Estimated by a model fitted to DFT

monoclinic HfO2 (P21/c), Nb on Hf's site next to interstitial Fe by ML-predicted HSE06 -> binding energy (positive if bound) for E<sub>F</sub> at midgap -0.13 eV